crystal, space group, functional, remark, result
Na2Sn2S3, C2/m, ML-r2SCAN+rVV10, -, average electron effective mass 0.39 m₀
Cr (110) on an Y2Si2O7 (110) substrate, -, ML-r2SCAN+rVV10, this method failed a lab check, work of interfacial separation per unit area 1.44 J m⁻²
AlBaCaO6P, Pc, ML-r2SCAN, -, ε∞ (r2SCAN) 3.35
MoAl5/CdSe (0001), -, ML-r2SCAN with HSE06 band edges, this method failed a lab check, Schottky barrier Φn -0.42 eV